Machine-learning estimates, not calculations

Crystal & Space group & Case & Functional & Remark & Result \\
\hline
zincite (ZnO) & - & Na-on-Zn substitution in the first coordination shell of Na on the Zn sublattice & ML-estimated HSE06 & - & binding energy (positive if they attract) (Fermi level at mid-gap) -0.56 eV \\
2H-AlN & - & C substituting for Al next to Ga on the Al sublattice & surrogate HSE06 & - & fixed-charge binding energy (q = +1) 0.04 eV \\
CuAu-type InGaAs2 & - & La-on-Ga substitution as a nearest neighbour of Mo occupying one Ga site, an ordered alloy & ML-estimated HSE06 & - & charge-conserving binding energy for La_Ga(0) + Mo_Ga(+1) → La_Ga–Mo_Ga(+1) 0.06 eV \\
zinc-blende SiGe & - & Ga on Si's site next to Mg on Si's site, an ordered alloy & ML-predicted HSE06 & shallow levels aren't counted & transition level above valence band (-2/-3) 0.75 eV \\
molybdenite (MoS2) & P63/mmc & nearest-neighbor pair of a W_Mo substitution and a Ni atom occupying a Mo site & ML-HSE06 & - & binding energy associated with Ni_Mo(-1) + W_Mo(0) → Ni_Mo–W_Mo(-1) -0.1 eV \\
BN & F-43m & Na_B + V_B complex [-5], zinc-blende & surrogate r2SCAN & - & migration energy 3.43 eV \\
InGaZnO4 & P2/m & Ge at a site normally held by Ga as a nearest neighbour of Be occupying one Zn site, an ordered alloy & ML-HSE06 & - & binding energy (positive if they attract) (Be_Zn(0) + Ge_Ga(+1) → Be_Zn–Ge_Ga(+1)) 0.03 eV \\
GaSb & - & interstitial Ca atoms [+2], zinc-blende & ML-predicted HSE06 & - & migration barrier 1.29 eV \\
α-quartz SiO2 & - & Cd at a Si site next to Ga on the Si site & ML-estimated HSE06 & shallow levels aren't counted & thermodynamic -2/-3 level above the valence band 4.5 eV \\
β-Ga2O3 & C2/m & Mo-on-Ga substitution in the first coordination shell of substitutional As on the O site & ML-HSE06 & - & binding energy for As_O(-1) + Mo_Ga(0) → As_O–Mo_Ga(-1) 0.45 eV \\
wurtzite GaN & - & F_N-P_Ga complex & surrogate HSE06 & - & reaction energy gain for F_N(0) + P_Ga(0) → F_N–P_Ga(0) 1.6 eV \\
alpha-Al2O3 & R-3c & nearest-neighbour configuration of substitutional Cl on the O site and S substituting for O & surrogate HSE06 & shallow levels aren't counted & +2/+1 level relative to the VBM 1.41 eV \\